Estimated by a model fitted to DFT

compound & method & remark & work per unit area to separate the interface into two free surfaces [J m⁻²] \\
\hline
MgCu$_2$(110) on top of V(110) & ML-predicted r2SCAN+rVV10 & - & 3.58 \\
Fm-3m Pt(100) on Fm-3m Na2O(110) & ML-predicted r2SCAN+rVV10 & this method failed a lab check: work of separation & 1.96 \\
NbRh$_3$(100) on top of CoGe(001) & ML-predicted r2SCAN+rVV10 & - & 4.48 \\
SrMg$_2$Sb$_2$(10-11) on top of CaTe(100) & ML-predicted r2SCAN+rVV10 & - & 0.67 \\
Pm-3m Ni3Si(110) on Pnma Sn2S3(001) & ML-predicted r2SCAN+rVV10 & this method failed a lab check: work of separation & 2.2 \\
PdCu$_3$(110) on top of NiSi(001) & ML-predicted r2SCAN+rVV10 & - & 3.53 \\
Pm-3m Cu3Au(110) on Imm2 Cu2SnTe3(010) & ML-predicted r2SCAN+rVV10 & - & 1.34 \\
TaIr$_3$(100) on top of Cr$_3$C$_2$(001) & ML-predicted r2SCAN+rVV10 & - & 6.16 \\